# Output of a DFT surrogate for real and hypothetical materials (not calculations)

compound & functional & interface energy [J m⁻²] \\
\hline
ScRh3 on AlP(001) & ML-r²SCAN & -0.16 \\
LaPd₅ on CdSe(0001) & ML-r²SCAN & -0.34 \\
ScPd on 6H-SiC(000-1) & ML-r²SCAN & 1.48 \\
VRh₃ on CdZnTe₂(110) & ML-r²SCAN & 0.96 \\
Zr₂Pd on InAlAs₂(001) & ML-r²SCAN & -0.22 \\
ZrNi3 on CdTe(110) & ML-r²SCAN & 0.94 \\
NiGe on ZnO(10-10) & ML-r²SCAN & 1.41 \\
Be₄B on InAs(001) & ML-r²SCAN & 1.29 \\
NbH₂ on 4H-SiC(0001̄) & ML-r²SCAN & 1.22 \\
Pd on BP(110) & ML-r²SCAN & -0.36 \\
Hf₃Si₂ on AlAs(110) & ML-r²SCAN & 1.05 \\
TiIr on 3C-SiC(110) & ML-r²SCAN & 1.48 \\